This document contains no calculations or measurements, only machine-learned estimates of what each named method would give. Some random noise has been added.

The ML-r²SCAN number for the segregation energy (best interface site versus semiconductor bulk, negative values favour pile-up) of Ge on a host lattice site at the Si (001) face beneath a layer of Sn (remark: an idealized interface) is about -0.4 eV.
Note on an extra B atom between lattice sites at the Si (110) face beneath a layer of NbGe₂ (remark: an idealized interface): energy of segregation (dopant at the optimal interface site minus dopant in the semiconductor) with ML-r²SCAN is -3.8 eV.
This section concerns C occupying one Si site at the plane of contact between Ca₂N and Si (111) (remark: an idealized interface), whose best-site segregation energy (interface minus semiconductor interior) in ML-r²SCAN is -0.64 eV.
For a system consisting of the Nb (110)/Ti₂N (111) (anti-rutile structure) boundary decorated with C at an areal density of 2.3 nm^-2 (remark: not checked against measurements), the ML-r²SCAN work of adhesion (energy per area to part the interface into relaxed surfaces, leaving the impurity where the energy is lower) is about 3.53 J/m^2.
Method: ML-r²SCAN; property: relaxed work of separation (cost per unit area of detaching the film, with the impurity on the more favourable face); structure: Li (110)/B-terminated TiB₂ (0001) (aluminium diboride structure) with a sheet density of 2.5e14 Ti atoms per cm² between film and substrate (remark: not checked against measurements); value: about 3.13 J/m^2.
If ML-r2SCAN+rVV10 is used for Ir (111) deposited over Ti at a coverage of 0.60 ML on HfO₂ (111) (baddeleyite structure) (remark: this method failed a lab check: a work of adhesion's change between two substrates), the resulting work of separation (relaxed, with the impurity staying on whichever surface gives the lower energy) is 2.45 J/m^2.
If ML-r²SCAN is used for Na (110) in contact with ZrO₂ (111) (baddeleyite structure) across an interface containing Al at a dose of 1.0e15 cm^-2 (remark: not checked against measurements), the resulting relaxed work of separation is about 0.9 J/m^2.
Result for an overlayer of CoAl (110) on TaN (112̄0) (ε-TaN structure) with F at 0.79 monolayer coverage at the buried interface (remark: not checked against measurements), ML-r²SCAN level, relaxed interfacial work of separation: 0.1 J/m^2.
Using ML-HSE, we find that the Eb (> 0 is attractive) for neutral pair from neutral constituents for Bi on Si's site next to interstitial Mn in diamond cubic Si (Fd-3m) is 0.23 eV.
The short answer is that the ML-r2SCAN+rVV10 interfacial work of separation for Ti-terminated TiB₂ (0001) (aluminium diboride structure) coated with Al (111), with 9.0 O atoms per square nanometre at the boundary (remark: this method has passed no lab check, and failed one on pairs that react) is about 2.1 J/m^2.
In the ML-r²SCAN description of the interface between Sn (100) and PtSi (111) (MnP structure) containing 1.1e15 C atoms per square centimetre (remark: not checked against measurements), the work of adhesion (energy per area to part the interface into relaxed surfaces, leaving the impurity where the energy is lower) is about 0.96 J/m^2.
The ML-r²SCAN value of the work of adhesion (energy per area to part the interface into relaxed surfaces, leaving the impurity where the energy is lower) for Sn (100) on LiTaO₃ (112̄0) (lithium niobate structure) with 2.5e14 Si atoms per square centimetre where the two meet (remark: not checked against measurements) is 0.3 J/m^2.
For reference, the ML-r²SCAN segregation energy per atom (most stable interface position minus a position inside the semiconductor) for substitutional In on the Ge site where YGe meets Ge (001) (remark: an idealized interface) is -1.3 eV.
Density functional theory with ML-HSE puts the association energy (energy released on pairing, with all species neutral) for the nearest-neighbour pair of the Ge-on-Te substitution and an added Li atom on top of the layer in MoTe₂ monolayer at 1.51 eV.
For LaSi₂ (ThSi2 type) on SiGe (001) with Sb occupying one Si site at the interface (remark: an idealized interface), ML-r²SCAN gives the segregation energy (energy change on moving the dopant from inside the semiconductor to its most stable interface site) as -1.8 eV.
The binding energy (positive if they attract) (between neutral defects) for a pair made of a tungsten interstitial defect and a vacancy on the oxygen sublattice in alpha-aluminum(III) oxide, according to ML-HSE, is 4.51 eV.
Method: ML-HSE; property: binding energy of the complex for neutral pair from neutral constituents (energy released on pairing); structure: F on Ge's site next to interstitial Li in diamond-cubic Ge (Fd-3m); value: 1.5 eV.
The ML-HSE prediction for the E_b (neutral pair from neutral constituents, positive means attraction) of a pair made of a Pt interstitial defect and Ni substituting for Ge in zincblende SiGe (alloy in an ordered configuration) is about 1.53 eV.
